1. CaZnAs2H14N4O8 [P2_1/c]: ML-r2SCAN+rVV10 energy of formation -1.01 eV/atom
2. Sb [R-3m], dilute Ga solute: ML-r2SCAN+rVV10 heat of solution from its element 0.24 eV
3. a-Ta0.72Al0.23Ni0.05: ML-DFT (r2SCAN) (remark: a learned potential made the glass) formation energy -0.01 eV/atom
4. indium fluoride [P-3c1], native F interstitial (F_i): ML-r2SCAN with HSE06 band edges (remark: further charges may be stable) transition level above valence band (0/-1) 2.55 eV
5. ZrNi on AlGaN2(000-1): ML-DFT (r2SCAN) interface energy -0.38 J/m²
6. zirconium [P6_3/mmc], dilute S solute: ML-DFT (r2SCAN) heat of solution from its element -1.31 eV
7. GaAs0.9375P0.0625/AlAs0.3125P0.6875 on GaAs(001): ML-HSE06 + SOC (remark: this method failed a lab check) electron barrier from the first layer into the second -0.25 eV
8. Mn3W2O8(11-1) surface [C2/c], from the bulk band edges: ML-hybrid DFT (HSE06) ionization energy 5.21 eV
9. bilayer of LiAlP2S6: ML-r2SCAN+rVV10 (remark: this method failed a lab check) work of separation 0.230 J/m²
10. Pd3Pb on InAlP2(001): ML-r2SCAN with HSE06 band edges (remark: this method failed a lab check) electron barrier 1.22 eV
11. cubic InSb(100)/cubic SiGe(110) heterojunction: ML-r2SCAN+rVV10 with HSE06 band edges valence offset (film less substrate) -0.04 eV
12. Ca9Hf2C48I6Cl6 [I4/mmm]: ML-hybrid DFT (HSE06) estimated band gap 0.00 eV